Estimates from a network trained on simulations for materials that may not exist:

| formula | symmetry | system | method | E_vac − EF [eV] |
|---|---|---|---|---|
| Mg7Sc3O2 | I4/mmm | (001) surface | ML-r2SCAN+rVV10 | 3.43 |
| Al₉In₃Pd₂ | C2/m | (1 0 0) surface | ML-PBEsol | 4.25 |
| Ge₃PdSi₃SrZn | Cmmm | (1 1 0) surface | ML-PBEsol | 3.93 |
| La₆PtSe₅ | C2/m | (2 0 1) surface | ML-r²SCAN | 2.64 |
| AgGa₃Ir₂SrZn₂ | I-4m2 | (0 0 1) surface | ML-r²SCAN | 2.46 |
| BaPdZn | Pnma | (1 0 1) surface | ML-r2SCAN+rVV10 | 2.15 |
| MoSi₆Ti₂ | C222 | (1 1 0) surface | ML-r²SCAN | 4.16 |
| Au₃Cs₃Zn₄ | P-3m1 | (10-12) surface | ML-LDA | 2.84 |
| C₂GeSm₂ | C2/m | (1 1 1) surface | ML-r²SCAN | 3.05 |
| Ga₂Re | Fddd | (1 1 1) surface | ML-r²SCAN | 4.44 |
| Nb₂NiYZn₂ | Cmmm | (1 0 0) surface | ML-r²SCAN | 3.96 |
| Ge₃Mg₃Si₂ | Pc | (1 0 0) surface | ML-r²SCAN | 4.05 |
| ZnTaN2 | Fd-3m | (111) surface | ML-r²SCAN | 4.10 |
| CsHf₈N₁₆Zr₄ | R-3m | (10-14) surface | ML-r²SCAN | 3.61 |
| Al₂C₂₈Hf₂₂Sc₆Sm | P1 | (1 0 0) surface | ML-r²SCAN | 3.77 |
| PtRh₂Zr | P4/mmm | (1 1 0) surface | ML-r²SCAN | 4.24 |
| ScHfN2 | P63/mmc | (10-11) surface | ML-r²SCAN | 3.29 |
| Au₃Ba₂PtSn₄ | P-4m2 | (1 0 0) surface | ML-r²SCAN | 3.73 |
| COs₂ScSi | Cmcm | (1 1 0) surface | ML-r2SCAN+rVV10 | 3.73 |
| C₃GeTi₄ MAX phase | - | (10-12) surface | ML-PBEsol | 3.60 |
| Ca₃La₃Pt₄ | R-3 | (10-14) surface | ML-r2SCAN+rVV10 | 2.85 |
| SnZr₂ | I4/mcm | (1 0 1) surface | ML-LDA | 3.85 |
| Hf₃Mg₂N₅ | I4/mmm | (0 0 1) surface | ML-PBEsol | 2.38 |
| CrMo₄Si₃ | I4/mcm | (2 1 1) surface | ML-r²SCAN | 4.48 |
| Al₃ErPr₁₅Si₁₅ | R-3 | (0001) surface | ML-r²SCAN | 2.97 |
| Zr2TeSe | P4mm | (111) surface | ML-r2SCAN+rVV10 | 3.61 |
| Hf₂Mn₂Rh₉Si₂₁Sr₃ | P2/m | (0 1 2) surface | ML-r²SCAN | 4.10 |
| Zn2InN | R-3m | (01-12) surface | ML-r²SCAN | 4.01 |
| Cr15Ir8B6 | Fm-3m | (111) surface | ML-r²SCAN | 4.44 |
| Al₂Au₆Sn | C2/m | (3 1 0) surface | ML-r²SCAN | 4.66 |
| AgBa₄Cu₅ | Amm2 | (1 6 0) surface | ML-r²SCAN | 2.40 |
| GaNd₅Sb₂ | I4/mcm | (3 2 1) surface | ML-r²SCAN | 3.12 |